Rough figures, taken from calculations and perturbed at random.

As for the Pm-3m ZrRh$_{3}$(100)/P4mm BaTiO$_{3}$(100) interface (remark: this method failed a lab check: a barrier's change between two metals on one substrate), the p-type barrier height with approximate r2SCAN+rVV10 with HSE06 band edges comes out at 3.19 eV.
Turning to P63/mmc V2AlC(0001) on P4/nmm NdSF(001) (remark: this method failed a lab check: a barrier's change between two metals on one substrate; 4f levels left out), the approximate r2SCAN+rVV10 with HSE06 band edges p-type barrier height amounts to about 2.40 eV.
Here the p-type barrier height for TiCu$_{2}$Al on top of c-BN(110) (remark: this method failed its lab check) is given by approximate r2SCAN with HSE06 band edges as 2.7 eV.
Approximate r2SCAN+rVV10 with HSE06 band edges predicts the p-type barrier height for the Im-3m Fe(110)/R-3m KDyS$_{2}$(10-14) interface (remark: this method failed a lab check: a barrier's change between two metals on one substrate; 4f levels left out) to be about 2.1 eV.
The p-type barrier height for β-Ga2O3 (001) contacted by ErH2 (remark: this method failed its lab check; 4f levels left out), according to approximate r2SCAN with HSE06 band edges, is about 4.5 eV.
For the p-type barrier height for RhGe on top of InP(001) (remark: this method failed a lab check: a barrier's change between two contacts on one III–V crystal; this method failed a lab check: a barrier's change between two nitrides or other such compounds on Si or Ge), the approximate r2SCAN with HSE06 band edges value is 0.57 eV.
Density functional theory with approximate r2SCAN+rVV10 with HSE06 band edges puts the p-type barrier height for the P4$_{2}$/mnm IrO$_{2}$(110)/I-4 ZnIn$_{2}$Te$_{4}$(100) interface (remark: this method failed a lab check: a barrier's change between two metals on one substrate) at about 0.54 eV.
This section concerns LaRu2 on O-terminated diamond(001) (remark: this method failed its lab check), whose p-type barrier height in approximate r2SCAN with HSE06 band edges is 0.80 eV.
Our approximate r2SCAN with hybrid band edges estimate of the hole barrier height for the GaN–Dy$_{0.9}$Al$_{0.1}$O$_{0.91}$N$_{0.39}$ interface (remark: a learned potential made the glass; 4f levels left out) is about -0.8 eV.
Next is amorphous La0.5Sc0.5O1.29N0.14 on GaN (remark: a learned potential made the glass), where approximate r2SCAN with hybrid band edges puts the hole barrier height at about -0.08 eV.
Based on approximate r2SCAN with HSE06 band edges, the p-type barrier height for a crystalline W$_{3}$ZrN$_{4}$ gate on HfO$_{2}$ (remark: a learned potential made the glass; doubtful) is estimated at about 3.61 eV.
The approximate r2SCAN with hybrid band edges result for the hole barrier height of the Si–Ta$_{0.6}$P$_{0.4}$O$_{2.5}$ interface (remark: a learned potential made the glass; this method failed its lab check) is 3.93 eV.
Method: approximate r2SCAN with hybrid band edges; property: hole barrier height; structure: the GaN–Nd$_{0.5}$Zr$_{0.5}$O$_{1.5}$N$_{0.17}$ interface (remark: a learned potential made the glass; 4f levels left out); value: about 0.47 eV.
For a system consisting of TiB2 on AlGaN2(0001) (remark: this method failed its lab check), the approximate r2SCAN with HSE06 band edges p-type barrier height is about 1.70 eV.
The p-type barrier height for TiGa$_{3}$ on top of Ge(110) (remark: this method failed its lab check), according to approximate r2SCAN with HSE06 band edges, is 0.15 eV.
In the case of the P4/nmm ZrSiS(001)/P4$_{2}$/mnm GeO$_{2}$(100) interface (remark: this method failed a lab check: a barrier's change between two metals on one substrate), the p-type barrier height from approximate r2SCAN+rVV10 with HSE06 band edges is about 3.8 eV.
Approximate r2SCAN with hybrid band edges puts the hole barrier height for amorphous Zr0.6Nb0.4O2.2 on GaN (remark: a learned potential made the glass) at about 1.17 eV.
